# Machine-learning estimates for real and hypothetical materials (not simulated directly)

CsSeO3F (space group P21/c) by ML-DFT-r2SCAN -> effective mass of the electron polaron 2.27 m_e
RaTm2ZnO5 (space group C2/m) by ML-DFT-r2SCAN -> effective mass of the electron polaron 0.82 m_e
silver(I) tetrafluoroborate (space group P3121) by ML-DFT-r2SCAN -> effective mass of the electron polaron 2.42 m_e
YTeBr (space group P63mc) by ML-r2SCAN+rVV10 and r2SCAN -> effective mass of the electron polaron 1.24 m_e
Ba3BiP2S9 (space group P21/c) by ML-DFT-r2SCAN -> effective mass of the electron polaron 2.66 m_e
Sm2SnC4N6 (space group Fddd) by ML-DFT-r2SCAN -> effective mass of the electron polaron 1.76 m_e
CuRuO3 (space group C2/m) by ML-DFT-r2SCAN -> effective mass of the electron polaron 2.50 m_e
terbium(III) formate (space group R3m) by ML-DFT-r2SCAN -> effective mass of the electron polaron 2.98 m_e
AuTaO3 (space group C2/m) by ML-DFT-r2SCAN -> effective mass of the electron polaron 3.03 m_e
Ca3C3Te (space group P-6m2) by ML-DFT-r2SCAN -> effective mass of the electron polaron 2.01 m_e
Y2SiO5 (space group Pnma) by ML-DFT-r2SCAN -> effective mass of the electron polaron 1.09 m_e
La3YSc4O12 (space group Pm) by ML-DFT-r2SCAN -> effective mass of the electron polaron 3.44 m_e
SnB3 (space group Imma) by ML-DFT-r2SCAN -> effective mass of the electron polaron 0.46 m_e
NaAlP2S6 (space group P-31c) by ML-DFT-r2SCAN -> effective mass of the electron polaron 0.72 m_e
BaTl2O4 (space group Pnma) by ML-DFT-r2SCAN -> effective mass of the electron polaron 0.290 m_e
Lu11Y5O24 (space group C2) by ML-DFT-r2SCAN -> effective mass of the electron polaron 0.68 m_e